Learned estimates of DFT results for possibly hypothetical materials (not simulated directly).

Calculations on CuAgSrGeS$_4$ [I$\bar{4}$] with ML-r2SCAN+rVV10 yield a predicted band gap of 0.98 eV.

Calculations on interstitial As diffusion in ordered AlSb$_{0.25}$As$_{0.75}$ [P$\bar{4}$3m] (path: the easiest) with ML-r2SCAN+rVV10 on a learned potential's paths yield a migration energy of 0.87 eV.